Estimates only: a machine-learned model predicted what each named method would give, and no value below is a calculation or measurement. Some random noise has been added.

The short answer is that the ML-HSE06 defect-pair binding energy (all species neutral, positive for attraction) for the 1NN complex of one Ti atom adsorbed on the sheet with a single Fe atom replacing Mo in monolayer MoS2 is about 3.27 eV.
Our ML-r2SCAN estimate of the segregation energy (minimum dopant energy over interface sites minus its energy within the semiconductor) for the Ni_i defect at the interface of Ta on Si(110) (remark: an idealized interface) is -2.2 eV.
We report the ML-r2SCAN relaxed work of separation for a layer of Ag(111) on a substrate of spinel-type MgAl2O4(001) with N at 0.18 monolayer coverage sandwiched between them (remark: not checked against measurements) as 0.20 J/m2.
With ML-r2SCAN+rVV10, the separation energy per unit area (after relaxation, impurity kept on the side that minimizes the energy) for a layer of TiN(001) on a substrate of Mo-ended CuAl2-type Mo2B(001) with Mn at 0.38 monolayer coverage sandwiched between them (remark: this method has passed no lab check, and failed one on pairs that react) is 3.8 J/m2.
Note on the Ni(001)/rock salt-type VC(001) boundary decorated with a sheet density of 1.3e15 C atoms per cm² (remark: not checked against measurements): film-substrate work of separation (including relaxation, with the impurity remaining on the surface where it is more stable) with ML-r2SCAN is about 1.8 J/m².
Checked the ML-r2SCAN+rVV10 interfacial work of separation for C54-type TiSi2(010) coated with Sn(100), with 1.3e15 Si atoms per square centimetre at the boundary (remark: this method has passed no lab check, and failed one on pairs that react) and got about 1.0 J/m².
With exchange and correlation described by ML-HSE06, the pairing energy (isolated neutral defects minus neutral pair, positive if bound) for C on the Al sublattice with P on the Al sublattice as its nearest neighbour in wurtzite AlN is about 1.9 eV.
The predicted pair binding strength (energy by which the neutral pair lies below its separate neutral constituents) for SiGe, ordered as zinc blende (the real alloy is random) with substitutional Br on the Si site sitting right next to substitutional Y on the Ge site, using ML-HSE06, is 3.4 eV.
As for one B atom in an interstitial position paired with the Cl_i defect at nearest-neighbour distance in zinc-blende ZnS, the defect-pair binding energy (all species neutral, positive for attraction) with ML-HSE06 comes out at 3.6 eV.
The ML-HSE06 data give the neutral complex binding energy for a defect pair in Si2N2O with the N vacancy next to a single La atom replacing Si as about 3.4 eV.
Estimated dopant segregation energy (best interface site relative to the semiconductor interior, negative if the interface is preferred) for amorphous Ga2O3 on Si3Ge(001) with a substitutional P atom at the interface (remark: an idealized interface; a learned potential made the glass) (ML-r2SCAN): -1.0 eV.
For the work of separation after relaxation of the Al(001)-on-LiF(001) (rock salt structure) interface carrying 9.9e14 atoms/cm² of F (remark: not checked against measurements), ML-r2SCAN yields 0.4 J/m2.
Note on P at a site normally held by Si at the boundary between SiGe(110) and a film of V5Si3 (relaxed from COD 1539602) (remark: an idealized interface): energy of segregation (dopant at the optimal interface site minus dopant in the semiconductor) with ML-r2SCAN is -1.50 eV.
Checked the ML-r2SCAN+rVV10 relaxed work of separation (impurity left on the energetically preferred surface) for the In(101)/TeO2(101) (paratellurite structure) boundary decorated with 3/4 ML of S (remark: this method failed a lab check: a work of adhesion's change between two substrates) and got 0.6 J/m2.
Property: relaxed separation work (lower of the values for leaving the impurity on the film or on the substrate); system: the interface between Bi(0001) and rutile-type SiO2(110) containing Si at a coverage of 2.43 ML (remark: this method failed a lab check: a work of adhesion's change between two substrates); ML-r2SCAN+rVV10 value: 0.54 J/m².
The work of separation for the Ga(010)/FeB-type TiSi(001) boundary decorated with F at 2.5 atoms per nm² (remark: this method has passed no lab check, and failed one on pairs that react), according to ML-r2SCAN+rVV10, is 1.5 J/m2.
